Read every value below as a machine-learned estimate of what the stated method would give, not as a calculation or measurement. Some random noise has been added.

For a nearest-neighbor Fe_i–Au_i pair in diamond-cubic Ge (Fd-3m, No. 227), estimated HSE06 gives the binding energy of the complex for neutral pair from neutral constituents (positive if bound) as about 0.6 eV.
Note that the estimated HSE06 total association energy (energy released when the vacancy and all dopants come together, all species neutral) for the As2B2V complex in Si is 5.0 eV.
Entry for the In3V complex in Si (elemental silicon) with one H atom in an interstitial position attached (remark: all defects neutral): estimated HSE06 binding energy of the added interstitial = 1.8 eV.
Note that the estimated HSE06 binding energy (positive if they attract) (between neutral defects) for a Zn–Bi defect pair (Zn_Ge–Bi_Ge) in diamond-cubic Ge (Fd3̄m) is 1.74 eV.
[estimated HSE06] The binding energy Eb (positive if bound) for neutral defects for Cl on Si's site next to interstitial Zn in diamond cubic Si (Fd-3m) is 2.68 eV.
Turning to the O–Ca complex (O_{i}–Ca_{Ge}) in diamond-cubic germanium, the estimated HSE06 binding energy Eb (neutral defects, energy cost of separating the pair) amounts to 1.8 eV.
The entry for a S–Se defect pair (S$_{i}$–Se$_{Ge}$) in zinc-blende Si$_{0.5}$Ge$_{0.5}$ (an ordered alloy) records the estimated HSE06 binding energy (positive if they attract) (between neutral defects) as about 1.9 eV.
This section concerns the vacancy-centred Zn2SnV cluster in diamond-cubic Ge, whose total association energy (energy released when the vacancy and all dopants come together, all species neutral) in estimated HSE06 is 2.70 eV.
For the binding energy E_b (neutral defects, positive = bound) for Nb_Si-Sb_Si in elemental silicon, the estimated HSE06 value is 1.3 eV.
Within estimated HSE06, the pair binding energy for neutral defects (positive means attraction) for a complex of a gallium-for-germanium substitution and a tin-for-silicon substitution in zinc-blende GeSi (F-43m, long-range-ordered alloy) comes to 0.4 eV.
If you need the binding energy of the complex for neutral pair from neutral constituents (isolated defects minus complex) for the Au_i-Ni_i complex in diamond cubic elemental silicon (Fd-3m), estimated HSE06 gives 0.7 eV.
